Machine-learning estimates, not calculations

* MgO in Fm-3m, In on the Mg sublattice adjacent to the Mn-on-Mg substitution: ML-predicted HSE06 binding energy (positive if they attract) (In_Mg(+1) + Mn_Mg(+1) → In_Mg–Mn_Mg(+2)) -0.35 eV
* monoclinic ZrO2 in P21/c, extra, interstitial Zr atom beside a Cu interstitial: estimated HSE06 binding energy for Cu_i(-1) + Zr_i(0) → Cu_i–Zr_i(-1) 1.07 eV
* 2H-WSe2 in P63/mmc, complex of an As atom occupying a Se site and an O interstitial: ML-estimated HSE06 binding energy (positive if they attract) (As_Se(0) + O_i(0) → As_Se–O_i(0)) 0.31 eV
* low quartz (SiO2), complex of an extra, interstitial Be atom and a K atom at an interstitial site: ML-predicted HSE06 defect-pair binding energy for Be_i(+2) + K_i(+1) → Be_i–K_i(+3) -1.49 eV